Estimated by a model fitted to DFT

formula; functional; work of separation [J/m²]
C2/m Pt3Si(110) covered by I4/mmm Y2BiO2(001); ML-r²SCAN+rVV10; 3.33